ML-DFT (r2SCAN) predicts that Hf₂CaPt₅ (Pbam, #55) has a lowest plasma frequency of 2.45 eV.

ML-DFT (r2SCAN) predicts that AgY₃Co₄ (Pm, #6) has a lowest plasma frequency of 1.40 eV.

ML-DFT (r2SCAN) predicts that Pd₃Zn₂Al₂ (R3̄m, #166) has a lowest plasma frequency of 5.35 eV.

ML-DFT (r2SCAN) predicts that YAu₆Zn₆ (Immm, #71) has a lowest plasma frequency of 4.56 eV.

ML-DFT (r2SCAN) gives Dy₅Al₁₄Ga₂₁ (I4/mmm, #139) a lowest plasma frequency of 3.10 eV.

ML-DFT (r2SCAN) predicts that SrCuAl₂Si (I4mm, #107) has a lowest plasma frequency of 2.42 eV.

ML-r²SCAN+rVV10 predicts that CoTe2 (P-3m1) has a lowest plasma frequency of 3.46 eV.

ML-DFT (r2SCAN) gives La3AgSn2 (Pnma) a lowest plasma frequency of 0.77 eV.

ML-r²SCAN+rVV10 gives DyGeSe (P4/m, #83) a lowest plasma frequency of 1.34 eV.

ML-DFT (r2SCAN) predicts that Ti₆FeRu (I4/mmm, #139) has a lowest plasma frequency of 2.60 eV.

ML-DFT (r2SCAN) predicts that SrAgAuNi (R3m, #160) has a lowest plasma frequency of 3.12 eV.

ML-r²SCAN+U predicts that CuNiRhO₄ (Imma, #74) has a lowest plasma frequency of 1.35 eV.

ML-r²SCAN+rVV10 predicts that Ca₃YTe₂ (P6₃/mmc, #194) has a lowest plasma frequency of 1.05 eV.

ML-DFT (r2SCAN) gives Ti₂Ni₉Sb₂As₂Pd₉ (P1̄, #2) a lowest plasma frequency of 2.18 eV.

ML-DFT (r2SCAN) gives CuPdSe₃ (C2/m, #12) a lowest plasma frequency of 1.82 eV.

ML-DFT (r2SCAN) gives Ga3Ni4Sn4Ge (Imm2) a lowest plasma frequency of 4.68 eV.